Rough figures, taken from calculations and perturbed at random.

For S on O's site next to S on O's site in wurtzite ZnO (P63mc), the metastable (+1/+2) double donor level below the conduction band expected from approximate HSE is 2.05 eV.
Here the E_m in the (0 0 1) plane for S migration by the vacancy mechanism in Al2O3 (R-3c, corundum, on O's site, paired with a vacancy of O, charge 0) (remark: At the highest saddle the closed shell isn't the lowest electronic state) is given by approximate r²SCAN as about 5.4 eV.
We report the approximate PBE0 (0/+1) donor level above the valence band for Ga on Mg's site next to Li on Mg's site in MgO (Fm-3m) as 0.57 eV.
In the approximate HSE description of C on Si's site next to a vacancy of Si in 4H-SiC (P63mc) (remark: C_Si–v_Si can rearrange into a lower defect), the (−1/0) acceptor level above the valence band is 1.7 eV.
Density functional theory with approximate HSE puts the metastable (−2/−1) double acceptor level below the conduction band for Y on Hf's site next to Y on Zr's site in HfZrO4 (Pc, an ordered alloy) at 5.12 eV.
In approximate PBE0, the (−2/0) transition level above the valence band associated with H at an interstitial site paired with a Sn vacancy in tetragonal rutile SnO2 (remark: the host may rearrange around v_Sn–H_i(0); v_Sn–H_i can rearrange into a lower defect) is about 2.46 eV.
The E_bind (neutral pair from neutral constituents, energy cost of separating the pair) for a Si atom occupying a Zr lattice site paired with a Nb atom occupying a Zr lattice site in baddeleyite (ZrO2), according to approximate HSE, is about 0.02 eV.
Approximate r²SCAN | amorphous ZrO2 with a crystalline VN metal gate, interfacial oxygen 2 nm⁻² (remark: a learned potential made the glass) | ideal work of separation with unrelaxed surfaces | 3.14 J m-2
Here the work of separation without relaxation for the ZrC (100)/single-layer GaS junction is given by approximate r²SCAN+rVV10 as 0.19 J m-2.
For a system consisting of S migration by the vacancy mechanism in InGaAs2 (P-4m2, ordered zinc-blende, on As's site, paired with a vacancy of As, charge +2) (remark: The search reached its limit of time before it had tried every likely hop, so a lower path is likelier than usual; The guest and the vacancy have formal charges of one sign, so they may repel, and be kept together only by the definition), the approximate HSE highest transition-state energy among solute hops is about 2.4 eV.
The work of separation (WoS) that approximate r²SCAN+rVV10 assigns to P-4m2 Si3Ge(112) [diamond structure (110)] on Amm2 La4O4Se3(110) is 1.43 J m-2.
Our approximate PBE0 estimate of the (−2/−1) double acceptor level above the valence band for La on Hf's site next to Ti on Hf's site in HfSiO4 (I41/amd) is 4.56 eV.
For indium substituted for aluminum or gallium at the interface between Al0.5Ga0.5As and the GaAs(001) substrate (impurity sheet density 1.56×10¹⁴ cm⁻²), approximate r²SCAN gives the energy of the Ga-site substitutional defect in the first atomic layer on the Al0.5Ga0.5As side, relative to the primary interface site as about 0.06 eV.
The value we adopt for the approximate HSE migration energy (E_m) for three-dimensional transport of diffusion of interstitial In in GaSb (F-43m, #216, zinc-blende, singly positive) is 1.7 eV.
This section concerns an O self-interstitial paired with an O self-interstitial in alpha-Al2O3 (R-3c, #167), whose (0/+1) donor level below the conduction band in approximate HSE is 7.22 eV.
[approximate HSE] The E_bind (neutral pair from neutral constituents, energy cost of separating the pair) for a Si atom occupying an In lattice site paired with an Al atom occupying an In lattice site in bixbyite In2O3 (Ia-3, #206) is about 0.2 eV.
The E_m in the (0 0 1) plane that approximate r²SCAN assigns to C migration by the vacancy mechanism in AlN (P63mc, wurtzite, on N's site, paired with a vacancy of N, charge +2) is about 3.01 eV.
